This document contains no calculations or measurements, only machine-learned estimates of what each named method would give. Some random noise has been added.

For TiO2 (110) (rutile type) coated with Rh (001), with N at 13.7 atoms per nm² at the boundary (remark: this method failed a lab check: a work of adhesion's change between two substrates), the relaxed work of separation expected from ML-estimated r2SCAN+rVV10 is 0.5 J/m².
Property: complex binding energy (positive means attraction) for neutral defects; system: Pd on Si's site next to interstitial Sc in diamond cubic Si (Fd-3m); ML-estimated HSE06 hybrid DFT value: 2.1 eV.
The relaxed separation work (lower of the values for leaving the impurity on the film or on the substrate) obtained with ML-estimated r2SCAN meta-GGA for the Al3Sc (111)/Sn-terminated 211 MAX-type Zr2SnC (0001) interface after the addition of a sheet density of 4.7e14 Si atoms per cm² (remark: not checked against measurements) is 1.14 J/m².
Here the pairing energy (neutral pair from neutral constituents, > 0 is attractive) for an As_N-Vac_B pair in boron nitride (No. 216) is given by ML-estimated HSE06 hybrid DFT as about 6.7 eV.
With the ML-estimated r2SCAN+rVV10 functional, the relaxed film-substrate work of separation for the interface between Ta (110) and orthorhombic perovskite-type YAlO3 (100) containing 9.2e14 O atoms per square centimetre (remark: this method failed a lab check: a work of adhesion's change between two substrates) works out to 1.44 J/m².
The table lists the ML-estimated r2SCAN meta-GGA interfacial dopant segregation energy for interstitial Mn in the interfacial region of NiGe/Si (001) (remark: an idealized interface) as -1.67 eV.
Density functional theory with ML-estimated r2SCAN meta-GGA puts the dopant segregation energy for Zn on a host lattice site at an interface site in the Ir/Si (001) stack (remark: an idealized interface) at -1.7 eV.
In ML-estimated r2SCAN meta-GGA, the best-site segregation energy associated with a single vanadium interstitial sitting between the Pd2Si (Fe2P type) film and the SiGe (110) surface (remark: an idealized interface) is about -1.75 eV.
Applied to a single P atom replacing Si placed at the V2B3 (relaxed from COD 1510956)-on-Si (001) interface (remark: an idealized interface), ML-estimated r2SCAN meta-GGA gives the minimum segregation energy (interface minus semiconductor interior, at the most favourable site) as -0.9 eV.
ML-estimated r2SCAN meta-GGA puts the interface segregation energy (referenced to the dopant inside the semiconductor, negative if the best interface site attracts it) for one Zr atom in an interstitial position in the interfacial region of TaB2/Si (111) (remark: an idealized interface) at -1.8 eV.
